Surrogate-model predictions

Formula	Space group	Case	Functional	Migration barrier [eV]
HfO2	Pca21	B migration by the interstitial mechanism, polar orthorhombic, charge -3	surrogate DFT (r2SCAN)	1.31
ZnTe	F-43m	Hf migration by the interstitial mechanism, zinc-blende, charge +2	ML-DFT (r2SCAN)	1.5
SiC	P6$_3$mc	diffusion of Si-site Cd via Si vacancies, 4H, neutral	surrogate DFT (r2SCAN)	4.76
ZnS	F-43m	Ru migration by the interstitial mechanism, zinc-blende, charge +3	surrogate DFT (r2SCAN)	1.17
GeO$_2$	P4$_2$/mnm	migration of the As interstitial, rutile, +1 charge state	ML-estimated hybrid DFT (HSE06)	0.93
Ge	Fd-3m	Ru migration by the interstitial mechanism, diamond-cubic, charge 0	estimated DFT (r2SCAN)	0.72
GaN	P6$_3$mc	migration of the Mo interstitial, wurtzite, +4 charge state	ML-estimated hybrid DFT (HSE06)	1.83
WSe$_2$	P6$_3$/mmc	migration of the Mo interstitial, bulk 2H, +1 charge state	ML-estimated DFT (r2SCAN)	1.43
ZrO2	P42/nmc	Ti migration by the interstitial mechanism, tetragonal, charge +2	ML-DFT (r2SCAN)	1.91